Compound  Space group  Functional  Result
Sc6AgMn3  P21/m, No. 11  ML-r2SCAN meta-GGA  highest plasma frequency ωp in any direction 1.65 eV
Cu3MgF6  P21/c, No. 14  ML-r2SCAN meta-GGA  estimated volume deformation potential of the minimum direct band gap 0.23 eV